Estimates, from a fitted model

For each compound: ML-estimated band gap [eV]; ML-estimated atomic volume [Å³ per atom]; ML-estimated enthalpy of formation [eV per atom]
rubidium zirconium fluoride RbZr2F7 (P2/m, #10): 4.3 15.12 -3.63
Ce5As2S9Cl3: 2.3 24.3 -1.88
gadolinium gallium sulfide GdGa3S6: 2.8 21.5 -1.29
Li2Bi2GeSe6: 0.9 24.8 -0.60
Y3Ag15Pb6Se2S20: 1.2 22.7 -0.55
In2Se5Cl2: 1.9 27.4 -0.60
Hg3PS4Br: 2.6 24.4 -0.35
InCuSe0.82S1.18: 1.2 22.3 -0.57